Surrogate-model predictions

compound  space group  system  theory  remark  result
zinc-blende ZnSe  F$\bar{4}$3m, no. 216  oxygen–cobalt defect pair ($\mathrm{O_{Se}}$–$\mathrm{Co_{i}}$)  ML-hybrid DFT (HSE06)  -  association energy (neutral pair from neutral constituents, energy cost of separating the pair) 0.29 eV
cubic Sc$_2$O$_3$  -  germanium–chromium defect pair ($\mathrm{Ge_{Sc}}$–$\mathrm{Cr_{i}}$)  estimated hybrid DFT (HSE06)  shallow levels aren't counted  transition level ε(+2/+3) measured from the VBM 2.71 eV
h-BN  P6$_3$/mmc, no. 194  lithium–iron defect pair ($\mathrm{Li_{B}}$–$\mathrm{Fe_{i}}$)  surrogate hybrid DFT (HSE06)  -  association energy (neutral pair from neutral constituents, energy cost of separating the pair) 5.37 eV
MgO  Fm-3m  C on O's site next to a vacancy of Mg  ML-hybrid DFT (HSE06)  -  association energy (($\mathrm{C_{O}}$-$\mathrm{V_{Mg}}$)$^{0}$ formed from $\mathrm{C_{O}}^{+2}$ + $\mathrm{V_{Mg}}^{-2}$, energy cost of separating the pair) 3.6 eV
ZB InP  -  nickel–chlorine defect pair ($\mathrm{Ni_{In}}$–$\mathrm{Cl_{i}}$)  ML-estimated hybrid DFT (HSE06)  -  association energy (($\mathrm{Ni_{In}}$-$\mathrm{Cl_{i}}$)$^{-1}$ formed from $\mathrm{Ni_{In}}^{-1}$ + $\mathrm{Cl_{i}}^{0}$, energy cost of separating the pair) 0.62 eV
beta-Si$_3$N$_4$  P6$_3$/m, no. 176  scandium–vacancy defect pair ($\mathrm{Sc_{Si}}$–$\mathrm{V_{N}}$)  ML-predicted hybrid DFT (HSE06)  shallow levels aren't counted  transition level ε(−2/−1) measured down from the CBM 1.93 eV
rhombohedral YOF  -  migration of the chromium interstitial, q=0  ML-estimated DFT (r2SCAN)  -  migration barrier 1.83 eV
β-Ga2O3  C2/m  Sr on Ga's site next to interstitial K  ML-estimated hybrid DFT (HSE06)  shallow levels aren't counted  transition level ε(0/+1) measured down from the CBM 3.56 eV
α-quartz SiO$_2$  -  phosphorus–strontium defect pair ($\mathrm{P_{Si}}$–$\mathrm{Sr_{Si}}$)  ML-estimated hybrid DFT (HSE06)  -  association energy (($\mathrm{P_{Si}}$-$\mathrm{Sr_{Si}}$)$^{+2}$ formed from $\mathrm{P_{Si}}^{+1}$ + $\mathrm{Sr_{Si}}^{+1}$, energy cost of separating the pair) 0.51 eV
theta-Al$_2$O$_3$  -  gallium–nitrogen defect pair ($\mathrm{Ga_{Al}}$–$\mathrm{N_{O}}$)  surrogate hybrid DFT (HSE06)  -  association energy (($\mathrm{Ga_{Al}}$-$\mathrm{N_{O}}$)$^{+1}$ formed from $\mathrm{Ga_{Al}}^{0}$ + $\mathrm{N_{O}}^{+1}$, energy cost of separating the pair) 0.02 eV
monoclinic HfO$_2$  -  beryllium–nickel defect pair ($\mathrm{Be_{Hf}}$–$\mathrm{Ni_{i}}$)  ML-estimated hybrid DFT (HSE06)  shallow levels aren't counted  transition level ε(−1/0) measured down from the CBM 2.75 eV
3C-SiC  -  migration of the $\mathrm{As_{C}}$–$\mathrm{V_{C}}$ pair, q=-1  ML-estimated hybrid DFT (HSE06)  -  migration barrier 4.25 eV